Calculated results with some random noise added

formula & space group & case & method & E$_{b}$ (energy cost of separating the pair) for $\mathrm{Be_{Si}}$′′ + $\mathrm{Cl_{C}}^{••}$ → ($\mathrm{Be_{Si}}$–$\mathrm{Cl_{C}}$)$^{×}$ [eV] \\
\hline
4H-SiC & P6$_{3}$mc, #186 & $\mathrm{Be_{Si}}$–$\mathrm{Cl_{C}}$ pair & approximate HSE & 3.57 \\